crystal; space group; theory; result
Eu2HoRuO6; P21/c; ML-DFT-r2SCAN; elastic tensor component C66 81 GPa
Fe4Rh2Sn3; No. 12; ML-DFT-r2SCAN; highest spin moment in any atom-centred sphere 3.0 μB
NaLiSO4; No. 14; ML-DFT-r2SCAN; Debye temperature θ_D from the average phonon frequency 906 K
Cu2Ni5Al4; No. 69; ML-DFT-r2SCAN; interband ε_2 at 1.25 eV 23